Estimates for ideal, clean interfaces

Task: estimate the ML-estimated r2SCAN+rVV10 result for Cu2SiS3 (010) covered by YRh2 (110) (remark: this method failed a lab check: work of separation).
Answer: work of separation 2.2 J/m2

Q: What does ML-estimated r2SCAN+rVV10 give for CdAs2 (110) covered by BaAg2 (121) (remark: this method failed a lab check: work of separation)?
A: The work of separation is 1.4 J/m2.

Q: What does ML-estimated r2SCAN+rVV10 give for RuO2 (110) covered by Pd2B (010)?
A: The work of separation is 2.5 J/m2.

Task: estimate the ML-estimated r2SCAN+rVV10 result for PrB6 (111) covered by TaN (10-10) [P-62m].
Answer: work of separation 3.3 J/m2

Task: estimate the ML-estimated r2SCAN+rVV10 result for La2O2S (0001) covered by NiSb (0001) (remark: this method failed a lab check: work of separation).
Answer: work of separation 2.2 J/m2

Q: What does ML-estimated r2SCAN+rVV10 give for MgO (100) covered by Tb (10-11) (remark: this method failed a lab check: work of separation)?
A: The work of separation is 0.8 J/m2.

Q: What does ML-estimated r2SCAN+rVV10 give for TiSi (110) covered by TaN (11-20) [P-6m2]?
A: The work of separation is 3.3 J/m2.

Q: What does ML-estimated r2SCAN+rVV10 give for MgCl2 (0001) covered by CuAl2 (110) (remark: this method failed a lab check: work of separation)?
A: The work of separation is 0.3 J/m2.

Q: What does ML-estimated r2SCAN+rVV10 give for Pm-3m HfIr3(111) on P21/c MoO2(10-1)?
A: The work of separation is 2.9 J/m2.

Q: What does ML-estimated r2SCAN+rVV10 give for P6322 Ni3N(0001) on P4/mmm CoPt(001)?
A: The work of separation is 4.4 J/m2.

Task: estimate the ML-estimated r2SCAN+rVV10 result for NbPd3 (112) covered by Ta5Si3 (110).
Answer: work of separation 4.2 J/m2

Task: estimate the ML-estimated r2SCAN+rVV10 result for YF3 (001) covered by Be (0001) (remark: this method failed a lab check: a work of adhesion's change between two substrates).
Answer: work of separation 0.5 J/m2